Learned estimates of DFT results (not simulated directly):

monoclinic Ni3O2Cl2 (space group #14) by ML-r²SCAN => electronic permittivity 4.61
orthorhombic Sr2SiO4 (space group #33) by ML-r²SCAN => electronic permittivity 3.04
rhombohedral Ag3BS3 (space group #161) by ML-r²SCAN => electronic permittivity by r2SCAN 6.34
Zn2In2As2SeO (space group P-1) by ML-HSE06 => electronic permittivity 8.4
triclinic SrMnOCl4 (space group #2) by ML-r2SCAN+U and HSE06 => electronic permittivity 3.95
orthorhombic Hf2ZrN4 (space group #63) by ML-r²SCAN => electronic permittivity 10.6
monoclinic Sc2Te3 (space group #11) by ML-r2SCAN and r2SCAN+rVV10 => electronic permittivity 10.5
tetragonal Na18Mg3Br16F8 (space group #139) by ML-HSE06 => electronic permittivity 2.54